Estimates for ideal, clean interfaces

When Cmcm ScSi(001) on Fm-3m CeO2(111) is calculated with ML-predicted r2SCAN+rVV10 (remark: this method failed a lab check: work of separation), the W_sep is 1.89 J m⁻².

We ran ML-predicted r2SCAN+rVV10 on TaB(010)/Mo2B(101) and found that its W_sep is 5.76 J m⁻².

We ran ML-predicted r2SCAN+rVV10 on DyH2(111)/Ti3AlC2(0001) and found that its W_sep is 2.55 J m⁻².

We ran ML-predicted r2SCAN+rVV10 on MnGa(001)/V2B3(010) and found that its W_sep is 4.48 J m⁻².

When Co2Si(100)/Be(10-10) is calculated with ML-predicted r2SCAN+rVV10, the W_sep is 5.1 J m⁻².

We ran ML-predicted r2SCAN+rVV10 on NbGe2(0001)/PdHg(110) and found that its W_sep is 2.37 J m⁻².

When Ba3In2O6(001)/SnF4(001) is calculated with ML-predicted r2SCAN+rVV10, the W_sep is 0.41 J m⁻².

When Ba3P4(010)/RuAl2(001) is calculated with ML-predicted r2SCAN+rVV10, the W_sep is 1.24 J m⁻².

When PtSe2(0001)/Ac2O3(0001) is calculated with ML-predicted r2SCAN+rVV10 (remark: this method failed a lab check: work of separation), the W_sep is 0.84 J m⁻².

We ran ML-predicted r2SCAN+rVV10 on Hf5Si3(10-10)/Mg2Ge(110) (remark: this method failed a lab check: work of separation) and found that its W_sep is 2.61 J m⁻².

When SiTe2(0001)/Ni(100) is calculated with ML-predicted r2SCAN+rVV10, the W_sep is 2.35 J m⁻².

We ran ML-predicted r2SCAN+rVV10 on ZrS(001)/Cu3TaS4(100) (remark: this method failed a lab check: work of separation) and found that its W_sep is 0.71 J m⁻².

When Co2MnAl(110)/ZrTe3(001) is calculated with ML-predicted r2SCAN+rVV10, the W_sep is 1.76 J m⁻².

We ran ML-predicted r2SCAN+rVV10 on a Pt3Sn(111)/MoSi2(110) stack (remark: this method has passed no lab check, and failed one on pairs that react) and found that its W_sep is 3.56 J m⁻².

We ran ML-predicted r2SCAN+rVV10 on SiTe2(0001)/MgBe2N2(0001) (remark: this method failed a lab check: work of separation) and found that its W_sep is 0.36 J m⁻².

When a Ba(110)/C49-structured TiSi2(111) stack is calculated with ML-predicted r2SCAN+rVV10 (remark: this method has passed no lab check, and failed one on pairs that react), the W_sep is 1.94 J m⁻².

We ran ML-predicted r2SCAN+rVV10 on ScSi(111)/Sc3InN(100) and found that its W_sep is 2.34 J m⁻².

When Pm-3m LaCd(110) on Fd-3m HfMo2(110) is calculated with ML-predicted r2SCAN+rVV10, the W_sep is 3.04 J m⁻².

When CaPdF6(11-20)/BeS(110) is calculated with ML-predicted r2SCAN+rVV10, the W_sep is 1 J m⁻².

When Cu3Ge(001)/NiSi(011) is calculated with ML-predicted r2SCAN+rVV10, the W_sep is 2.43 J m⁻².

We ran ML-predicted r2SCAN+rVV10 on AlInP2(112) [zincblende (110)]/Tl2PtCl6(110) and found that its W_sep is 0.43 J m⁻².

When Zr3GeO8(001)/CaHBr(001) is calculated with ML-predicted r2SCAN+rVV10, the W_sep is 0.27 J m⁻².

We ran ML-predicted r2SCAN+rVV10 on Na(111)/BaZnO2(10-10) (remark: this method failed a lab check: work of separation) and found that its W_sep is 1.17 J m⁻².

When TiW(100) [bcc (100)]/SrPd5(10-10) is calculated with ML-predicted r2SCAN+rVV10, the W_sep is 4.76 J m⁻².

We ran ML-predicted r2SCAN+rVV10 on tetragonal ZrO2(001)/MgAl2O4(100) and found that its W_sep is 3.08 J m⁻².

We ran ML-predicted r2SCAN+rVV10 on a Sb(0001)/OsB2(110) stack (remark: this method has passed no lab check, and failed one on pairs that react) and found that its W_sep is 1.24 J m⁻².

We ran ML-predicted r2SCAN+rVV10 on MgSiAs2(001)/SiSe2(110) and found that its W_sep is 0.34 J m⁻².

We ran ML-predicted r2SCAN+rVV10 on Gd2BiO2(001)/MoN(10-10) and found that its W_sep is 2.78 J m⁻².

When an Al3Sc(111)/LaGaO3(010) stack is calculated with ML-predicted r2SCAN+rVV10 (remark: this method failed a lab check: a work of adhesion's change between two substrates), the W_sep is 2.62 J m⁻².

When WB(112)/InTe(100) is calculated with ML-predicted r2SCAN+rVV10, the W_sep is 1.45 J m⁻².

We ran ML-predicted r2SCAN+rVV10 on SrPd2(111)/Ti4O5(001) and found that its W_sep is 1.52 J m⁻².

We ran ML-predicted r2SCAN+rVV10 on Pm-3m LuMg(110) on P-31m Ta2N(10-10) and found that its W_sep is 3.37 J m⁻².